According to ML-r²SCAN with HSE06 band edges, a H_i center in RhSnS [P2_1/c] (remark: further charges may be stable) has a trap level E_t − E_v (+/0) of 0.46 eV.